Approximate values: calculated results with some random noise added.

Method: approximate HSE06 with spin–orbit coupling; property: valence band offset of the first layer with respect to the second layer; structure: Hg0.625Cd0.375S0.125Te0.875/Hg0.6875Cd0.3125Se0.1875Te0.8125, strained to CdS0.1875Te0.8125 (110); value: about -0.17 eV.
The approximate DFT-HSE06 functional places the binding energy of the complex (E_F = E_v + E_g/2, positive = bound) for the C-H pair (C(O)–H(i)) in alpha-quartz SiO2 at about 2.90 eV.
For a-Ti0.50Si0.50/Si contact sample #4 with Si-site Sb in the film (site #2, neighbors 5 × Ti, 2 × Si), the segregation energy E_seg from the bulk expected from approximate r2SCAN (VASP, relaxed, spin orbit: False) is -1.12 eV.
We consider the F-H pair (F(O)–H(i)) in low quartz (SiO2) (remark: the host may rearrange around F_O(0)), for which the approximate DFT-HSE06 binding energy of the complex (neutral defects, positive = bound) is 4.28 eV.
Our approximate r2SCAN+rVV10 with HSE06 band edges estimate of the valence band offset of the film with respect to the substrate for rhombohedral AgInO2(01-12) grown on cubic C(111) is -0.59 eV.
Approximate DFT-HSE06 metastable (−/2−) charge transition level below the CBM for the O-O pair (O(i)–O(i)) in polar orthorhombic HfO2 (Pca21): 4.49 eV.
For migration of the In(Al)–V(Al) pair in AlN (charge state -3), the highest saddle-point energy for solute jumps at the approximate DFT-r2SCAN level of theory is 1.3 eV.
For Zr migration by the vacancy mechanism in GeO2 (P42/mnm, rutile, on Ge's site, paired with a vacancy of Ge, charge -4), we find the approximate DFT-HSE06 ΔE_m ([1 1 0] direction) to be about 3.26 eV.
The approximate DFT-HSE06 value of the (0 0 1) in-plane migration barrier for Pd migration by the interstitial mechanism in La2O3 (P-3m1, hexagonal, charge 0) is 0.03 eV.
